Estimates, from a fitted model

# ML-estimated bandgap [electron volts]; ML-estimated thermal conductivity [W m⁻¹ K⁻¹]
GaNdS3: 2.34 1.29
K0.3Cs0.7BaB5O9: 4.49 2.40
Ga0.15Al0.85As (F-43m): 2.22 21.0
CaMn(GeS3)2: 2.52 1.44
Tb0.8Ho0.2ScO3: 5.55 2.16
EuBe2Bi2 (P-3m1): 0.38 6.1
MoS6W2: 2.04 81
Rb2ReH9: 5.51 1.65